ML-HSE06 predicts that a (0001)-oriented surface of Cs$_3$Y$_2$Br$_9$ (cesium yttrium bromide) (space group P$\bar{3}$m1) (from the bulk band edges) has an ionization potential of 7.19 eV.

ML-r²SCAN gives K$_2$MoO$_3$S (space group Fdd2) (remark: without LO-TO splitting) a highest-frequency Γ mode without LO–TO splitting of 914 cm⁻¹.